# Estimates from a network trained on simulations

Calculations on CaB2O4 in Pbcn with ML-HSE06 yield a predicted energy band gap of 7.13 eV.
Calculations on MgSnTeO₆ in No. 102 with ML-r2SCAN yield a conduction-band effective mass of 0.31 mₑ.
With ML-r²SCAN with HSE06's shift, we obtain for amorphous La69Zn17Mo14 oxide (remark: a learned potential made the glass; this method failed a lab check) a predicted Tauc gap energy ET of 3.96 eV.
Calculations on Y₅ZrHg₃Si₆ in No. 44 with ML-r2SCAN yield a bulk modulus B of 91 GPa.
Calculations on amorphous Ge30As16Sn9S45 with ML-r²SCAN+rVV10 (remark: a learned potential made the glass) yield a Young's modulus (Y) of 31.1 GPa.
With an ML model of the study of a defect (r²SCAN+rVV10, against HSE06's band edges), we obtain for a Co interstitial in Ag₂CdSiTeSe₃ in No. 8 (remark: further charges may be stable) an energy of formation of the defect with the Fermi energy at the gap centre, in the growth limit that favours it of 1.85 eV.
With ML-r²SCAN+rVV10, we obtain for C₃H₆KO₇P in No. 19 a predicted energy band gap of 5.31 eV.
With ML-rev-vdW-DF2, we obtain for TaNbO5 in P63/m a heat of formation of -2.78 eV atom⁻¹.
With ML-r²SCAN with hybrid band edges, we obtain for amorphous Ti₀.₇Y₀.₃O₁.₈₅/In₂AsP (remark: a learned potential made the glass; this method failed a lab check) an electron injection barrier of 1.90 eV.
Calculations on Y₄CuNiSn₂Se₁₂ in No. 99 with ML-HSE06 yield a predicted energy band gap of 0.00 eV.
With ML-r2SCAN, we obtain for amorphous Al₂O₃ with an AlMn overlayer (remark: a learned potential made the glass; this method failed a lab check) a gate electrode EWF of 3.71 eV.
Calculations on SnS monolayer on an Ir(110) electrode with ML-r²SCAN+rVV10 with HSE06 band edges (remark: this method failed a lab check) yield an n-type barrier height of 0.72 eV.